Surrogate-model predictions

1. polar orthorhombic HfO2, N on O's site next to interstitial Fe: estimated HSE06 (remark: shallow levels aren't counted) +2/+1 ionization level above the VBM 2.08 eV
2. 4H-SiC, Ca on Si's site next to a vacancy of Si: ML-estimated HSE06 (remark: shallow levels aren't counted) -1/-2 thermodynamic level (from VBM) 1.91 eV
3. Hf0.5Zr0.5O2 in hafnia's polar orthorhombic form, with Hf and Zr in alternate (001) planes, O interstitial next to Ga at a site normally held by Hf: ML-estimated HSE06 (remark: shallow levels aren't counted) transition level for +2/+1 relative to the VBM 0.65 eV
4. wurtzite GaN, O in place of one N atom next to a Ti_Ga substitution: ML-HSE06 (remark: shallow levels aren't counted) E(+2/+1) − E_VBM 2.03 eV